Machine-learning estimates, not calculations

4H-SiC, interstitial O atom directly beside Ge at a site normally held by C
functional: surrogate HSE06
pair binding energy for a Fermi level at mid-gap: 0.02 eV

bixbyite In2O3, Ca on In's site next to N on O's site
functional: estimated HSE06
complex binding energy, Ca_In(-1) + N_O(+4) → Ca_In–N_O(+3): 1.99 eV

zinc-blende GaAs, Ge_Ga-Sc_Ga pair
functional: surrogate HSE06
Fermi-level-dependent binding energy at the valence band's top: 0.01 eV

θ-Al2O3, substitutional Zr on the Al site directly beside one Cd atom in place of a host Al atom
functional: estimated HSE06
remark: shallow levels aren't counted
transition level above valence band (0/-1): 5.84 eV

2H-MoS2 [P63/mmc], Si_Mo-Ti_Mo complex
functional: ML-HSE06
remark: shallow levels aren't counted
E_C − ε(0/-1): 1.38 eV

InGaZnO4 [P2/m], Mg_Zn-Be_i complex, an ordered alloy
functional: surrogate HSE06
energy released by the reaction Mg_Zn(0) + Be_i(+2) → Mg_Zn–Be_i(+2): 0 eV

rhombohedral LiTaO3, S(i) [+2]
functional: ML-estimated HSE06
long-range migration barrier: 1.28 eV

polar orthorhombic HfO2, Co_i defect with the Zr_Hf substitutional defect as its nearest neighbour
functional: ML-predicted HSE06
remark: shallow levels aren't counted
thermodynamic charge transition level (+2/+1) from the valence band: 2.81 eV

Ge [Fd-3m], Re in interstitial configuration carrying total charge -1, diamond-cubic
functional: surrogate r2SCAN
migration energy: 1.02 eV

quartz-type GeO2, F on O's site next to S on O's site
functional: surrogate HSE06
stabilization energy of the pair in F_O(+1) + S_O(+2) → F_O–S_O(+3): -0.71 eV

ZnTe [F-43m], vacancy-assisted Sr on Zn sites (with V_Zn) in charge state -2, zinc-blende
functional: ML-predicted r2SCAN
migration enthalpy: 1.7 eV

fcc Al, substitutional B on the Al sublattice diffusing with a Al vacancy
functional: surrogate r2SCAN
migration barrier: 1.29 eV

ordered zinc-blende Si0.5Ge0.5, diffusion of interstitial vanadium, triply positive
functional: ML-estimated hybrid DFT (HSE06)
migration barrier: 1.31 eV

β-Ga2O3, first-neighbour pair formed by Sn at a site normally held by Ga and a single Ca atom replacing Ga
functional: estimated HSE06
remark: shallow levels aren't counted
position of the +1/0 level above the VBM: 0.48 eV

monoclinic zirconium oxide, diffusion of interstitial vanadium, doubly positive
functional: surrogate r2SCAN
migration barrier: 2.77 eV

Hf0.5Zr0.5O2 in hafnia's polar orthorhombic form, with Hf and Zr in alternate (001) planes, Cd at a site normally held by Zr and F on the O sublattice side by side
functional: ML-HSE06
remark: shallow levels aren't counted
transition level above valence band (-1/-3): 5.25 eV

silicon, complex of Ga substituting for Si and a Li atom occupying a Si site
functional: ML-estimated HSE06
binding energy of the complex formed via Ga_Si(-1) + Li_Si(-1) → Ga_Si–Li_Si(-2): 0.18 eV

ZnS, Se_S with a neighbouring V_S carrying total charge -2, zinc-blende
functional: estimated r2SCAN
diffusion barrier: 2.88 eV

wurtzite BeO, nearest-neighbour configuration of Re substituting for Be and one Cl atom in place of a host O atom
functional: surrogate HSE06
remark: shallow levels aren't counted
distance of the -2/-3 level below the conduction band: 0.06 eV

zircon-type HfSiO4, substitutional Zr on the Si site in the first coordination shell of a single Fe atom replacing Si
functional: ML-predicted HSE06
remark: shallow levels aren't counted
-1/-2 charge-state transition energy above the VBM: 4.64 eV

Y3Al5O12, interstitially diffusing Ga with charge +1, garnet
functional: estimated HSE06
migration barrier: 0.63 eV

CdTe, interstitial Si atom in charge state +4, zinc-blende
functional: ML-estimated HSE06
diffusion barrier: 1.3 eV

cubic AlAs, first-neighbour pair formed by the Na interstitial and Li at an interstitial site
functional: ML-HSE06
remark: shallow levels aren't counted
ε(+2/0) − E_V: 1.95 eV

bulk 2H-WSe2, F_Se-N_Se pair
functional: estimated HSE06
charge-conserving binding energy for F_Se(+1) + N_Se(-1) → F_Se–N_Se(0): 0.81 eV

bulk 2H-WS2, Y substituting for W immediately neighbouring Ga occupying one S site
functional: estimated HSE06
remark: shallow levels aren't counted
transition level above valence band (0/-1): 0.52 eV

wurtzite AlN [P63mc], complex of Y on the Al sublattice and Ag at a site normally held by Al at nearest-neighbour separation
functional: ML-HSE06
complex binding energy with E_F at the conduction band's bottom: 0.12 eV

sinoite (Si2N2O), complex of a Ta atom occupying a Si site and an O_i interstitial
functional: estimated HSE06
fixed-charge binding energy for Ta_Si(+1) + O_i(-2) → Ta_Si–O_i(-1): 2.94 eV

α-quartz SiO2, Ga atom occupying an O site paired with Hf on the Si site
functional: ML-predicted HSE06
pair binding energy for a Fermi level at mid-gap: 0.69 eV

zircon, ZrSiO4, nearest-neighbour pair of Ga at a site normally held by Si and N substituting for O
functional: ML-HSE06
association energy for Ga_Si(-1) + N_O(+1) → Ga_Si–N_O(0): 0.84 eV

C-type Y2O3, Mn_Y-Fe_i complex
functional: surrogate HSE06
binding energy (positive if they attract) (between neutral defects): 2.48 eV

cubic BN, Ge on interstitial sites in the +2 charge state
functional: ML-HSE06
migration energy: 2.81 eV

zinc-blende GaSb, complex of Ga on the Sb site and a N atom at an interstitial site
functional: ML-predicted HSE06
binding energy of the -1 complex: 1.23 eV